Surrogate-model predictions

With ML-estimated r2SCAN+rVV10, we obtain for W(110) [Im-3m] on a Ti(10-10) [P6$_{3}$/mmc] substrate a work of separation of 5.82 J/m².

With ML-estimated r2SCAN+rVV10, we obtain for VTc(110) [Pm-3m] on a CuInO$_{2}$(11-20) [R-3m] substrate (remark: this method failed a lab check: work of separation) a work of separation of 2.41 J/m².

Calculations on Ba$_{3}$Nb$_{2}$O$_{8}$(01-12) [R-3m] on a LiO(10-10) [P6$_{3}$/mmc] substrate with ML-estimated r2SCAN+rVV10 yield a work of separation of 0.96 J/m².

With ML-estimated r2SCAN+rVV10, we obtain for P-3m1 SrZn2P2(0001) on Fd-3m Ge(111) a work of separation of 1.35 J/m².

Calculations on LaCu$_{2}$(10-11) [P6/mmm] on a BaI$_{2}$(100) [Pnma] substrate with ML-estimated r2SCAN+rVV10 (remark: this method failed a lab check: work of separation) yield a work of separation of 0.53 J/m².

With ML-estimated r2SCAN+rVV10, we obtain for GaP(100) [F-43m] on a ThOS(001) [P4/nmm] substrate a work of separation of 0.97 J/m².

With ML-estimated r2SCAN+rVV10, we obtain for YSi(010) [Cmcm] on a Bi$_{2}$O$_{2}$S(011) [Pnnm] substrate (remark: this method failed a lab check: work of separation) a work of separation of 2.06 J/m².

With ML-estimated r2SCAN+rVV10, we obtain for Pmmn CuTe(001) on Fm-3m CeO2(111) (remark: this method failed a lab check: work of separation) a work of separation of 0.34 J/m².